Task: estimate the ML-r2SCAN+U+rVV10 result for CuTeI4 (I-4).
Answer: electron DOS mass mde 2.63 m_e